Machine-learning estimates, not calculations

Crystal & Theory & Remark & Work of separation [J/m²] \\
\hline
trigonal Ag₂F(101̄0) covered by cubic PtSn₂(110) & ML-predicted r2SCAN+rVV10 & - & 1.26 \\
pyrite-type CuS₂(110) covered by cubic ScPd₃(110) & ML-predicted r2SCAN+rVV10 & - & 3.21 \\
P63/mcm Zr5Al3C(10-11) on P4/mmm TiAl(001) & ML-predicted r2SCAN+rVV10 & - & 3.65 \\
P4/mmm TiAlN2(001) [rock salt (100)] on Pm-3m HoRh(110) & ML-predicted r2SCAN+rVV10 & - & 2.5 \\
cubic K₂PdCl₆(111) covered by hexagonal GaS(0001) & ML-predicted r2SCAN+rVV10 & - & 0.24 \\
CuAu(101) in contact with YTaO₄(1̄11) & ML-predicted r2SCAN+rVV10 & this method failed a lab check: a work of adhesion's change between two substrates & 0.76 \\
rhombohedral CsICl₂(011̄2) covered by fcc Pd(110) & ML-predicted r2SCAN+rVV10 & this method failed a lab check: work of separation & 1.23 \\
trigonal PtSe₂(0001) covered by hexagonal Ru(0001) & ML-predicted r2SCAN+rVV10 & - & 1.97 \\
TiO₂(101) [I4₁/amd] covered by cubic AuZn(110) & ML-predicted r2SCAN+rVV10 & this method failed a lab check: work of separation & 0.8 \\
Rh(111) in contact with V-ended V₃Si(001) & ML-predicted r2SCAN+rVV10 & this method has passed no lab check, and failed one on pairs that react & 5.03 \\
AgMg(110) in contact with α-cristobalite-structured SiO₂(101) & ML-predicted r2SCAN+rVV10 & this method failed a lab check: a work of adhesion's change between two substrates & 0.28 \\
cubic HoTl(111) covered by rhombohedral Ti₂O₃(0001) & ML-predicted r2SCAN+rVV10 & - & 2.61 \\
cubic HoTl(100) covered by cubic SrPd₂(110) & ML-predicted r2SCAN+rVV10 & - & 3.09 \\
cubic CdTe(110) covered by perovskite CaSnO₃(001) & ML-predicted r2SCAN+rVV10 & - & 0.56 \\
Pnma P2O5(100) on P-4m2 AlGaAs2(112) [zincblende (110)] & ML-predicted r2SCAN+rVV10 & - & 0.24 \\
rock-salt LiI(100) covered by tetragonal Hf₂Si(101) & ML-predicted r2SCAN+rVV10 & this method failed a lab check: work of separation & 0.86 \\
skutterudite IrAs₃(100) covered by cubic ThN(100) & ML-predicted r2SCAN+rVV10 & this method failed a lab check: work of separation & 2.18 \\
Ba(110) in contact with WC-ended W₂C(110) & ML-predicted r2SCAN+rVV10 & this method has passed no lab check, and failed one on pairs that react & 2.2 \\
MAX-phase Ti₂AlN(0001) covered by hexagonal MoC(101̄0) & ML-predicted r2SCAN+rVV10 & - & 6.49 \\
orthorhombic PdSi(111) covered by hexagonal Pm(0001) & ML-predicted r2SCAN+rVV10 & - & 3.3 \\
rhombohedral LaCuO₃(011̄2) covered by hexagonal YB₂(112̄0) & ML-predicted r2SCAN+rVV10 & - & 5.76 \\
cubic Ge(110) covered by pyroxene-type BiGaO₃(001) & ML-predicted r2SCAN+rVV10 & - & 1.18 \\
Fm-3m Ag(100) on R-3m KHoS2(10-14) & ML-predicted r2SCAN+rVV10 & this method failed a lab check: work of separation & 0.91 \\
sulvanite-type Cu₃TaTe₄(100) covered by cubic InP(100) & ML-predicted r2SCAN+rVV10 & - & 0.95 \\